Estimates, from a fitted model

For each compound: ML-estimated modulus of compression [GPa]; ML-estimated heat of formation [eV/at.]; ML-estimated highest optical phonon frequency [cm⁻¹]
SrTaF$_7$: 46.7 -3.74 675
CsNO$_2$ (Imm2): 15.6 -0.99 1341
P2N: 45.8 -0.04 835
Yb0.01Mg2.99Sb2: 38.2 -0.49 248
Mg$_{0.06}$Cd$_{1.94}$O: 78 -0.79 409
NdFe7.1Ga4.9: 123 -0.27 317
BaO$_5$SiTi: 106 -3.32 1051
Al9C10SnTm3Zr2: 149 -0.58 753
Zr(TeO$_4$)$_2$: 128 -1.79 906
NaV(CO$_3$)$_2$: 70 -1.97 1542
Nb$_2$Mg$_3$O$_8$: 142 -3.03 844
Li$_2$Gd$_5$In$_9$: 56 -0.55 245
SnSb2O4 (R-3m): 47.6 -1.51 697
Sr$_2$PtO$_4$: 130 -2.21 634
Al$_5$N$_6$: 215 -1.50 789
AlSe: 30.1 -0.98 445
CaHf$_{0.02}$Zr$_{0.98}$F$_6$: 39.0 -4.08 630
Ge$_{0.95}$Ga$_{0.05}$Te: 36.4 -0.20 153
Sr$_{2.22}$Yb$_{0.075}$Er$_{0.015}$F$_{0.78}$: 20.2 -1.51 179
TbH$_3$: 85 -0.63 1524
ZnRe$_2$O$_6$: 209 -1.68 764
La$_{0.24}$Ca$_{0.76}$MnO$_3$: 181 -2.68 700
BaCu$_3$Ti$_4$O$_{12}$: 177 -2.61 743
BaFO: 66 -3.19 681
Hf$_3$CrSn$_8$: 94 -0.30 200
ZnPdO2: 153 -1.16 621
YTlP6Se11: 25.1 -0.40 462
Ce2SnAu: 61 -0.82 141
ordered Ba$_{0.5}$Sr$_{0.5}$O: 82 -2.94 273
Zn2MgGe2S7: 49.4 -0.86 447
Na$_{1.6}$Cs$_{0.4}$HgO$_2$: 37.2 -1.21 657
Cd$_{0.7}$Hg$_{0.3}$S: 59 -0.61 308